Neural-network predictions for known or invented materials:

With ML-r2SCAN, we obtain for a crystalline TaTiN2/HfO2 gate stack, interfacial oxygen 4.5 nm⁻² (remark: a learned potential made the glass; this method failed a lab check) an effective work function of 4.72 eV.

Calculations on the (100) surface of Ca8Zr6Pt2NO [P2/m] with ML-r2SCAN yield a work function of 2.80 eV.

Calculations on the (100) surface of Pd3Sc2S6 [Im-3m] with ML-r2SCAN yield an ionization potential of 5.70 eV.

With ML-HSE06+SOC, we obtain for an InAsSb (Sb fraction 0.25)/In0.25Al0.4375Ga0.3125Sb heterostructure on a (001) InP substrate (remark: this method failed a lab check) an electron barrier from the first layer into the second of 0.99 eV.

With ML-HSE06, on the structure from r2SCAN, we obtain for scheelite LiLuF4 an electronic permittivity in HSE06 of 2.19.

Calculations on Cs2Gd2Se3O [P3m1, no. 156] with ML-r2SCAN+rVV10 yield a mean electron effective mass of 0.61 electron masses.

Calculations on NaAlPH [P3m1] with ML-r2SCAN yield an electronic permittivity of 5.34.

With ML-r2SCAN and r2SCAN+rVV10, we obtain for GeGaSe [Pnna] an electronic permittivity of 9.0.

Calculations on HgMoSeO6 [P-42_1m, no. 113] with ML-r2SCAN+D4 yield a formation energy of -1.30 eV per atom.

Calculations on Ba2Ce3Nd3Te8 [Pm-3m] with ML-r2SCAN yield a shear modulus of 24.5 GPa.

Calculations on the BePd/Cd2SeTe(110) contact with ML-r2SCAN with HSE06 band edges (remark: this method failed a lab check) yield an electron barrier of -0.15 eV.

With ML-r2SCAN, we obtain for K on AlGaSb2(001) an interface energy of -0.75 J/m².

Calculations on (SiO2)0.476(Y2O3)0.22(HfO2)0.305 glass with ML-r2SCAN+rVV10 (remark: a learned potential made the glass) yield a Young's modulus of 102 GPa.

Calculations on GeNiAuAl [F-43m, no. 216] with ML-r2SCAN yield a formation energy of -0.16 eV per atom.

Calculations on vanadium in palladium at 750 K with ML-r2SCAN yield a free energy of segregation to grain boundaries of -0.08 eV.

Calculations on Ni3NbO6 [C2/c, no. 15] with ML-r2SCAN+U yield an estimated band gap of 0.73 eV.

With ML-HSE06+SOC, we obtain for an Al0.625Ga0.375As0.8125P0.1875/Al0.5Ga0.5As0.375Sb0.625 heterostructure on a (001) Ge substrate (remark: this method failed a lab check) an electron barrier from the first layer into the second of 0.09 eV.

Calculations on Ag3SnSe2S2 [C2] with ML-r2SCAN (remark: without LO-TO splitting) yield a highest zone-center phonon frequency of 308 cm⁻¹.

With ML-r2SCAN+rVV10, we obtain for 1L SnO supported on CoSi2(110) a unrelaxed work of separation of 1.43 J/m².

Calculations on an amorphous SiO2/HfO2 stack with an oxide layer whose cations are 50% silver and 50% phosphorus with ML-r2SCAN (remark: a learned potential made the glass; this method failed a lab check; the HfO2 is largely crystalline) yield a threshold shift of -0.855 V.

With ML-r2SCAN, we obtain for Ni3In [Pmmn, no. 59] a plasma frequency of 4.18 eV.

With ML-r2SCAN, we obtain for La5Mg4Ir4 [I4/m, no. 87] a formation energy of -0.57 eV per atom.

Calculations on Ca5Gd3PbI3O9 [I2_13, no. 199] with ML-r2SCAN yield a hole mass of 2.30 m_e.

Calculations on the (121) surface of La2Fe2GaGe3 [P1] with an ML model of the study of adsorption in HSE06 (starting from r2SCAN's structures) yield an adsorption energy of N by HSE06 of -0.41 eV.